The numbers that follow are not calculations or measurements: all are machine-learned estimates of what the specified method would give. Some random noise has been added.

The value we adopt for the ML-HSE06 pair binding strength (energy by which the neutral pair lies below its separate neutral constituents) of the nearest-neighbour pair of a single O vacancy and the Cu-on-N substitution in orthorhombic Si2N2O is about 2.5 eV.
Result for the Ru(0001)/β-silicon nitride-type Si3N4(10-10) boundary decorated with 10.2 O atoms per square nanometre (remark: this method failed its lab check), ML-r2SCAN+rVV10 level, separation energy per unit area (after relaxation, impurity kept on the side that minimizes the energy): 2.0 J/m².
This section concerns the Cu(111)/orthorhombic perovskite-type LaScO3(100) stack with O at 8.0 atoms per nm² between the layers (remark: not checked against measurements), whose relaxed work of separation (impurity left on the energetically preferred surface) in ML-r2SCAN is about 1.3 J/m2.
For the impurity-modified work of separation for the Sn(100)/FeB-type HfSi(210) interface with 1.3e15 atoms/cm² of S (remark: this method has passed no lab check, and failed one on pairs that react), the ML-r2SCAN+rVV10 value is 1.1 J/m2.
The ML-HSE06 prediction for the trap binding energy (last interstitial only, all species neutral, positive if trapped) of the defect in Si made by adding interstitial Al to the Bi3V complex is 2.79 eV.
Within the ML-HSE06 approximation, the interstitial detachment energy (cost of moving the added interstitial far from the cluster, all species neutral) for W at an interstitial site held at the Be3V cluster in Si takes the value about 2.5 eV.
The ML-HSE06 number for the vacancy-dopant cluster binding energy (amount by which the neutral cluster lies below all its isolated neutral parts) of a monovacancy with one Se and two Al substituted in its first shell in Ge (Fd-3m) is 3.1 eV.
Result for Ta(110) bonded to Al2O3(11-20) (corundum structure) with N impurities at 9.8e14 cm⁻² in between (remark: this method failed a lab check: a work of adhesion's change between two substrates), ML-r2SCAN+rVV10 level, interfacial work of separation (both surfaces relaxed, impurity retained by the one that binds it more strongly): 2.35 J/m².
The ML-HSE06 value of the stepwise interstitial binding energy for the H interstitial attached to a vacancy whose nearest neighbours include three S in germanium (remark: all defects neutral) is 2.3 eV.
